Learned estimates of DFT results for known or invented materials:

Crystal  Symmetry  System  Functional  Remark  Result
Mg2Ge  #225  Pm substitutional on Mg, defect formation energy minimized over growth conditions  ML-r²SCAN with HSE06 band edges  further charges may be stable  defect formation energy at the valence band maximum (q = +1) 0.88 eV
Ag3Ru2Pd2  I4/mmm  -  ML-r2SCAN  -  Young's modulus (Y) 155 GPa